Machine-learning estimates, not calculations

At the surrogate HSE06 level, the Hf-O pair (Hf_Ga–O_N) in gallium nitride (GaN) (remark: shallow levels aren't counted) shows a transition level below conduction band (+2/0) of 0.14 eV.
At the estimated HSE06 level, the Ti-W pair (Ti_Sc–W_Sc) in cubic Sc2O3 (Ia-3) shows a binding energy (positive if they attract) (Ti_Sc(+1) + W_Sc(+2) → Ti_Sc–W_Sc(+3)) of -0.26 eV.
At the ML-HSE06 level, the Pt-K pair (Pt_Si–K_i) in Si shows a binding energy (positive if they attract) (Pt_Si(0) + K_i(+1) → Pt_Si–K_i(+1)) of 0.31 eV.
According to estimated HSE06, the Y-Cr pair (Y_Al–Cr_i) in aluminum nitride (AlN) has a binding energy (positive if they attract) (Fermi level at the conduction band's bottom) of 0.72 eV.